Task: estimate the ML-r²SCAN+rVV10 result for a Ta (100) contact to 1L-HfSe2.
Answer: unrelaxed work of separation 2.21 J/m²

Q: What does ML-r²SCAN+rVV10 give for a Sb (0001) contact to 1L-MoSi2N4?
A: The unrelaxed work of separation is 0.24 J/m².

Q: What does ML-r²SCAN+rVV10 give for a TiC (100) contact to 1L-InSe?
A: The unrelaxed work of separation is 0.36 J/m².

Q: What does ML-r²SCAN+rVV10 give for a Td-MoTe2 contact to 1L-BiOBr?
A: The unrelaxed work of separation is 0.21 J/m².

Task: estimate the ML-r²SCAN+rVV10 result for monolayer ZrNCl on Cd(10-10).
Answer: unrelaxed work of separation 0.29 J/m²

Q: What does ML-r²SCAN+rVV10 give for a Ru (11-20) contact to 1L-TiS3?
A: The unrelaxed work of separation is 5.06 J/m².

Q: What does ML-r²SCAN+rVV10 give for a Re (0001) contact to 1L-h-BN?
A: The unrelaxed work of separation is 0.89 J/m².

Q: What does ML-r²SCAN+rVV10 give for an Ag (111) contact to 1L-SnSe?
A: The unrelaxed work of separation is 0.88 J/m².

Q: What does ML-r²SCAN+rVV10 give for monolayer BiOI on Ta(110)?
A: The unrelaxed work of separation is 0.82 J/m².

Task: estimate the ML-r²SCAN+rVV10 result for a WSi2 (110) contact to 1L-SnS.
Answer: unrelaxed work of separation 1.51 J/m²

Task: estimate the ML-r²SCAN+rVV10 result for a Co (10-10) contact to 1L-antimonene.
Answer: unrelaxed work of separation 2.33 J/m²

Task: estimate the ML-r²SCAN+rVV10 result for a WSi2 (110) contact to 1L-WSi2N4.
Answer: unrelaxed work of separation 0.38 J/m²

Task: estimate the ML-r²SCAN+rVV10 result for a Pt (111) contact to 1L-GeS.
Answer: unrelaxed work of separation 2.30 J/m²

Task: estimate the ML-r²SCAN+rVV10 result for a Nb2CS2 contact to 1L-SnSe2.
Answer: unrelaxed work of separation 0.26 J/m²

Task: estimate the ML-r²SCAN+rVV10 result for monolayer SnS2 on CoSi2(111).
Answer: unrelaxed work of separation 0.90 J/m²

Task: estimate the ML-r²SCAN+rVV10 result for a VTe2 contact to 1L-WS2.
Answer: unrelaxed work of separation 0.29 J/m²

Task: estimate the ML-r²SCAN+rVV10 result for a Pb (111) contact to 1L-HfS2.
Answer: unrelaxed work of separation 0.48 J/m²

Task: estimate the ML-r²SCAN+rVV10 result for a Pd (111) contact to 1L-PtSe2.
Answer: unrelaxed work of separation 1.69 J/m²

Task: estimate the ML-r²SCAN+rVV10 result for a VN (100) contact to 1L-MoS2.
Answer: unrelaxed work of separation 0.68 J/m²

Task: estimate the ML-r²SCAN+rVV10 result for monolayer WS2 on TiN(100).
Answer: unrelaxed work of separation 0.66 J/m²

Task: estimate the ML-r²SCAN+rVV10 result for monolayer SnO on IrTe2.
Answer: unrelaxed work of separation 0.32 J/m²

Task: estimate the ML-r²SCAN+rVV10 result for a CoSi2 (110) contact to 1L-SnS2.
Answer: unrelaxed work of separation 4.08 J/m²

Task: estimate the ML-r²SCAN+rVV10 result for a Pt3Sn (111) contact to 1L-HfSe2.
Answer: unrelaxed work of separation 0.82 J/m²

Task: estimate the ML-r²SCAN+rVV10 result for a Pd (110) contact to 1L-PdSe2.
Answer: unrelaxed work of separation 1.90 J/m²